Estimated by a model fitted to DFT

cubic LaMg2(111)/cubic Mo(100) by ML-estimated r2SCAN+rVV10 => interfacial work of separation 3.05 J m⁻²
Cu(001) on Ta2O5(100) by ML-estimated r2SCAN+rVV10 (remark: this method failed a lab check: a work of adhesion's change between two substrates) => interfacial work of separation 1 J m⁻²
orthorhombic TaB(010)/tetragonal V3S(110) by ML-estimated r2SCAN+rVV10 => interfacial work of separation 5.59 J m⁻²
hexagonal Zr5Al3C(10-11)/cubic RuAl(110) by ML-estimated r2SCAN+rVV10 => interfacial work of separation 3.76 J m⁻²
rhombohedral B6As(10-11)/tetragonal HfO2(100) by ML-estimated r2SCAN+rVV10 => interfacial work of separation 1.34 J m⁻²
cubic HfW2(111)/trigonal MgO2H2(0001) by ML-estimated r2SCAN+rVV10 (remark: this method failed a lab check: work of separation) => interfacial work of separation 1.45 J m⁻²
Fe(110) on MgTiO3(0001) by ML-estimated r2SCAN+rVV10 (remark: this method failed a lab check: a work of adhesion's change between two substrates) => interfacial work of separation 0.99 J m⁻²
hexagonal NbSi2(0001)/rhombohedral Y2C(0001) by ML-estimated r2SCAN+rVV10 => interfacial work of separation 2.89 J m⁻²
hexagonal NiSb(10-11)/rhombohedral KLaO2(0001) by ML-estimated r2SCAN+rVV10 (remark: this method failed a lab check: work of separation) => interfacial work of separation 0.43 J m⁻²
cubic Rh(111)/hexagonal Sc5Si3(0001) by ML-estimated r2SCAN+rVV10 => interfacial work of separation 4.32 J m⁻²
hexagonal ZnO(10-10)/tetragonal BaHI(001) by ML-estimated r2SCAN+rVV10 => interfacial work of separation 0.38 J m⁻²
orthorhombic PtGe(001)/tetragonal RuO2(100) by ML-estimated r2SCAN+rVV10 => interfacial work of separation 1.49 J m⁻²
cubic NiMnSb(100)/rhombohedral Sr3V2O8(01-12) by ML-estimated r2SCAN+rVV10 (remark: this method failed a lab check: work of separation) => interfacial work of separation 1.15 J m⁻²
Zn(0001) on N-ended MoN(11−20) (δ-MoN structure) by ML-estimated r2SCAN+rVV10 (remark: this method has passed no lab check, and failed one on pairs that react) => interfacial work of separation 0.8 J m⁻²
tetragonal Hf2Si(001)/cubic Na2Se(110) by ML-estimated r2SCAN+rVV10 (remark: this method failed a lab check: work of separation) => interfacial work of separation 1.36 J m⁻²
cubic InTe(110)/monoclinic TaTe2(20-1) by ML-estimated r2SCAN+rVV10 => interfacial work of separation 0.42 J m⁻²
Im-3m Mo(110) on P42/mnm Ti2N(110) by ML-estimated r2SCAN+rVV10 => interfacial work of separation 4.01 J m⁻²
Cd(0001) on LaScO3(100) (orthorhombic perovskite structure) by ML-estimated r2SCAN+rVV10 (remark: this method failed a lab check: a work of adhesion's change between two substrates) => interfacial work of separation 0.66 J m⁻²
orthorhombic Cu3Al(100)/rhombohedral IrF3(10-14) by ML-estimated r2SCAN+rVV10 (remark: this method failed a lab check: work of separation) => interfacial work of separation 2.88 J m⁻²
tetragonal VNi3(112)/GaSe(0001) [P6_3/mmc] by ML-estimated r2SCAN+rVV10 (remark: this method failed a lab check: work of separation) => interfacial work of separation 1 J m⁻²
orthorhombic TaNi3(100)/cubic YbIn(100) by ML-estimated r2SCAN+rVV10 => interfacial work of separation 2.96 J m⁻²
cubic Co2FeAl(100)/tetragonal TaAs(001) by ML-estimated r2SCAN+rVV10 => interfacial work of separation 4.82 J m⁻²
monoclinic NdNbO4(22-1)/rhombohedral Th3N4(0001) by ML-estimated r2SCAN+rVV10 => interfacial work of separation 1.86 J m⁻²
orthorhombic RuB2(001)/cubic Na3OCl(100) by ML-estimated r2SCAN+rVV10 (remark: this method failed a lab check: work of separation) => interfacial work of separation 1.81 J m⁻²
hexagonal RhTe(10-11)/tetragonal Co2B(211) by ML-estimated r2SCAN+rVV10 => interfacial work of separation 3.12 J m⁻²
Pm-3m RbCaF3(100) on P63/mmc SrAgP(10-14) by ML-estimated r2SCAN+rVV10 => interfacial work of separation 0.92 J m⁻²
cubic Nb(100)/tetragonal TiAl(110) by ML-estimated r2SCAN+rVV10 => interfacial work of separation 3.63 J m⁻²
cubic HfN(100)/cubic Sc3InN(100) by ML-estimated r2SCAN+rVV10 => interfacial work of separation 3.74 J m⁻²
cubic Co2MnSn(111)/rhombohedral Bi2Te3(0001) by ML-estimated r2SCAN+rVV10 (remark: this method failed a lab check: work of separation) => interfacial work of separation 1.83 J m⁻²
cubic BaNbO3(100)/cubic Al(111) by ML-estimated r2SCAN+rVV10 => interfacial work of separation 1.48 J m⁻²
hexagonal LaZn5(10-10)/orthorhombic Ni2Si(101) by ML-estimated r2SCAN+rVV10 => interfacial work of separation 3.13 J m⁻²
CuPd(110) on B-ended YB2(0001) (aluminium diboride structure) by ML-estimated r2SCAN+rVV10 (remark: this method has passed no lab check, and failed one on pairs that react) => interfacial work of separation 4.66 J m⁻²